Estimates for ideal, clean interfaces

crystal	theory	remark	work of separation [J m⁻²]
Cu₃AsS₄ (110) on a copper selenophosphate (110) substrate	ML-estimated r2SCAN+rVV10	-	0.63
La₂BiO₂ (103) on a SrP (101̄0) substrate	ML-estimated r2SCAN+rVV10	this method failed a lab check: work of separation	1.06
cadmium cyanamide (011̄2) on a SrMg₂N₂ (101̄1) substrate	ML-estimated r2SCAN+rVV10	-	0.93
actinium (100) on a tungsten disilicide (101) substrate	ML-estimated r2SCAN+rVV10	-	2.53
cadmium (0001)/Si-terminated caesium chloride-structured ruthenium monosilicide (111)	ML-estimated r2SCAN+rVV10	this method has passed no lab check, and failed one on pairs that react	1.41
LaCuO₃ (011̄2) on an arsenic telluride (001) substrate	ML-estimated r2SCAN+rVV10	this method failed a lab check: work of separation	1.5
Pd₃Sn (111) on a nickel subsulfide (101̄1) substrate	ML-estimated r2SCAN+rVV10	-	1.68
I4/mmm Pa(101) on P63mc InN(11-20)	ML-estimated r2SCAN+rVV10	this method failed a lab check: work of separation	3.89
zinc selenide (111)B on a trigonal lanthanum oxide (011̄1) substrate	ML-estimated r2SCAN+rVV10	-	0.82
magnesium (101̄0) on a barium iodide (100) substrate	ML-estimated r2SCAN+rVV10	this method failed a lab check: work of separation	0.32
copper (001)/ruthenium diboride-structured osmium diboride (210)	ML-estimated r2SCAN+rVV10	this method has passed no lab check, and failed one on pairs that react	3.18
barium sulfide (100) on an OsAs₂ (101) substrate	ML-estimated r2SCAN+rVV10	-	0.77